Estimated by a model fitted to DFT

When Mo (110)/Al-terminated Nb2AlC (0001) is calculated with estimated r2SCAN+rVV10 (remark: this method has passed no lab check, and failed one on pairs that react), the work of separation (WoS) is 4.4 J/m².